Estimated by a model fitted to DFT

hexagonal TaS2(0001)/orthorhombic Cu2SnTe3(010) interface by ML-estimated r²SCAN+rVV10 -> ideal work of separation (W_sep) 0.33 J/m^2
hexagonal Hf3Al3C5(0001)/hexagonal MoN(11-20) interface by ML-estimated r²SCAN+rVV10 -> ideal work of separation (W_sep) 3.56 J/m^2
cubic YSe(100)/cubic CoCr2O4(100) interface by ML-estimated r²SCAN+rVV10 (remark: this method failed a lab check: work of separation) -> ideal work of separation (W_sep) 3.09 J/m^2
tetragonal Sn(100)/tetragonal InGaAs2(100) [zincblende (110)] interface by ML-estimated r²SCAN+rVV10 (remark: this method failed a lab check: work of separation) -> ideal work of separation (W_sep) 0.84 J/m^2
AlB2-type YbSi2(10-11)/fcc Al(100) interface by ML-estimated r²SCAN+rVV10 -> ideal work of separation (W_sep) 1.5 J/m^2
fcc Au(111)/hexagonal LaCu2(10-10) interface by ML-estimated r²SCAN+rVV10 -> ideal work of separation (W_sep) 2.79 J/m^2
monoclinic La2Si2O7(001)/orthorhombic BiInO3(100) interface by ML-estimated r²SCAN+rVV10 -> ideal work of separation (W_sep) 1.45 J/m^2
δ-Ni2Si(100)/cubic LuPd(100) interface by ML-estimated r²SCAN+rVV10 -> ideal work of separation (W_sep) 4.2 J/m^2
Li(110) on YSi(010) (CrB structure) by ML-estimated r²SCAN+rVV10 (remark: this method has passed no lab check, and failed one on pairs that react) -> separation work 1.24 J/m^2
cubic RuS2(100)/tetragonal AgLaOS(001) interface by ML-estimated r²SCAN+rVV10 -> ideal work of separation (W_sep) 1.11 J/m^2
fcc Ni(100)/orthorhombic PtSi(011) interface by ML-estimated r²SCAN+rVV10 -> ideal work of separation (W_sep) 3.55 J/m^2
cubic FeNi3(111)/hexagonal Nb2GaC(0001) interface by ML-estimated r²SCAN+rVV10 -> ideal work of separation (W_sep) 5.2 J/m^2
I-4 Zr3Te(100) on P63/mmc Hf(10-11) by ML-estimated r²SCAN+rVV10 -> ideal work of separation (W_sep) 2.95 J/m^2
Im-3m W(110) on Fm-3m Cu(100) by ML-estimated r²SCAN+rVV10 -> ideal work of separation (W_sep) 4.52 J/m^2
P42/mnm RuO2(110) on Pnma FeB(110) by ML-estimated r²SCAN+rVV10 -> ideal work of separation (W_sep) 3.04 J/m^2
cubic Rb2Se(110)/cubic BaSnO3(110) interface by ML-estimated r²SCAN+rVV10 -> ideal work of separation (W_sep) 0.91 J/m^2
hexagonal Nb5N6(0001)/orthorhombic BaCl2(001) interface by ML-estimated r²SCAN+rVV10 (remark: this method failed a lab check: work of separation) -> ideal work of separation (W_sep) 0.98 J/m^2
Fm-3m TiN(100) on I-42d CuAlTe2(001) by ML-estimated r²SCAN+rVV10 (remark: this method failed a lab check: work of separation) -> ideal work of separation (W_sep) 0.58 J/m^2
I4/mmm Th2N2Te(103) on C2/m BaBiO3(111) by ML-estimated r²SCAN+rVV10 -> ideal work of separation (W_sep) 1.6 J/m^2
hexagonal Zn(0001)/cubic BeS(110) interface by ML-estimated r²SCAN+rVV10 (remark: this method failed a lab check: work of separation) -> ideal work of separation (W_sep) 0.33 J/m^2
hexagonal Cd(0001)/paraelectric BaAl2O4(10-10) interface by ML-estimated r²SCAN+rVV10 (remark: this method failed a lab check: work of separation) -> ideal work of separation (W_sep) 0.74 J/m^2
P63/mmc Ti2AlC(0001) on R3m MoS2(0001) by ML-estimated r²SCAN+rVV10 (remark: this method failed a lab check: work of separation) -> ideal work of separation (W_sep) 3.15 J/m^2
orthorhombic NiGe(101)/orthorhombic Ag2BaSnS4(010) interface by ML-estimated r²SCAN+rVV10 (remark: this method failed a lab check: work of separation) -> ideal work of separation (W_sep) 1.27 J/m^2
C49 ZrSi2(010)/tetragonal Zr5Te4(100) interface by ML-estimated r²SCAN+rVV10 -> ideal work of separation (W_sep) 1.18 J/m^2